Estimates for ideal, clean interfaces

[surrogate r²SCAN+rVV10] cubic HfC(100)/cubic PbSe(100) junction (remark: this method failed a lab check: work of separation): W_sep = 0.7 J/m2
[surrogate r²SCAN+rVV10] Pm-3m CuAu3(100) on Fm-3m HfN(100): W_sep = 2.5 J/m2
[surrogate r²SCAN+rVV10] cubic TmAu(111)/cubic VN(100) junction: W_sep = 2 J/m2
[surrogate r²SCAN+rVV10] Ga(010)/LiAlO2(100) (γ-LiAlO2 type) (remark: this method failed a lab check: a work of adhesion's change between two substrates): W_sep = 0.3 J/m2
[surrogate r²SCAN+rVV10] cubic SrTl(111)/tetragonal Pa(110) junction: W_sep = 1.9 J/m2
[surrogate r²SCAN+rVV10] cubic Ag(100)/tetragonal SrGa4(103) junction: W_sep = 1.6 J/m2
[surrogate r²SCAN+rVV10] cubic HfPdSn(100)/tetragonal AgLaOS(001) junction: W_sep = 2.1 J/m2
[surrogate r²SCAN+rVV10] hexagonal MgB2(10-11)/cubic NaI(110) junction (remark: this method failed a lab check: work of separation): W_sep = 0.5 J/m2
[surrogate r²SCAN+rVV10] cubic Nb3Te(110)/cubic YPtSb(110) junction (remark: this method failed a lab check: work of separation): W_sep = 2.9 J/m2
[surrogate r²SCAN+rVV10] orthorhombic Cr3C(001)/cubic LaZn(100) junction: W_sep = 3.7 J/m2
[surrogate r²SCAN+rVV10] cubic TmAu(100)/hexagonal Pt2B(0001) junction: W_sep = 4.2 J/m2
[surrogate r²SCAN+rVV10] hexagonal PtSn(10-10)/hexagonal MoN(11-20) junction: W_sep = 2.1 J/m2
[surrogate r²SCAN+rVV10] cubic Ag(100)/cubic Rb2PtCl6(111) junction (remark: this method failed a lab check: work of separation): W_sep = 0.6 J/m2
[surrogate r²SCAN+rVV10] cubic LuIr2(100)/cubic KH(110) junction (remark: this method failed a lab check: work of separation): W_sep = 1.7 J/m2
[surrogate r²SCAN+rVV10] orthorhombic SrRuO3(010)/hexagonal FeSn(10-10) junction: W_sep = 2.1 J/m2
[surrogate r²SCAN+rVV10] tetragonal TaTe4(110)/tetragonal Ta3B2(100) junction: W_sep = 2.6 J/m2